ML estimates for known or invented materials (not first-principles results):

[ML-r²SCAN+rVV10] KCdInBr6 (space group P-31c): formation energy = -1.2 eV/atom
[ML-r²SCAN] ordered TaAl0.5In0.5O4 (space group Pbcn): formation energy = -2.9 eV/atom
[ML-r²SCAN] LaSrN2 (space group C2/m): formation energy = -1.0 eV/atom
[ML-r²SCAN] Sc5CoRh4 (space group P4/mmm): formation energy = -0.9 eV/atom
[ML-r²SCAN] PtIn2Hf2Li2O10 (space group P1): formation energy = -2.4 eV/atom
[ML-r²SCAN] Cu7Sr8NaP8 (space group Pc): formation energy = -0.9 eV/atom
[ML-r²SCAN] ReMn4Hf4 (space group C2/m): formation energy = -0.1 eV/atom
[ML-r²SCAN] BeSr4SiSb8 (space group P1): formation energy = -0.6 eV/atom
[ML-r²SCAN] InRu4Hf5 (space group P4/mmm): formation energy = -0.7 eV/atom
[ML-r²SCAN+rVV10] SnPtS4 (space group Pban): formation energy = -0.5 eV/atom
[ML-r²SCAN] LiVCoAl (space group F-43m): formation energy = -0.2 eV/atom
[ML-r²SCAN] Zn9In2Pd (space group P4/mmm): formation energy = 0.0 eV/atom